Output of a DFT surrogate (not calculations)

ML-DFT (r2SCAN) gives BiN (space group P-62m) a bulk elastic modulus of 37.8 GPa.

ML-DFT (r2SCAN) predicts that AgK3Tl4F8 (space group R-3m) has a mh of 5.0 m0.